Estimates, from a fitted model

# ML-estimated compression modulus [gigapascals]; ML-estimated thermal conductivity [W/(m K)]; ML-estimated formation enthalpy [eV per atom]; ML-estimated highest zone-centre phonon frequency [cm^-1]
TlCrSb6Te11 is 37.1 0.75 -0.18 188
P2Ti is 151 12.7 -0.88 445
K0.63Rb0.37Os2O6 is 151 3.61 -1.27 773
CuB1.37Si0.6 is 160 16.5 -0.02 787
CoNa2O5Si is 64 2.93 -2.12 1007
F32Mg3Sr5Ta2Zn3 is 64 1.30 -3.62 637
As2Au2Sr is 74 12.4 -0.55 189
ZnAs0.8P0.2 is 70 1.61 -0.23 321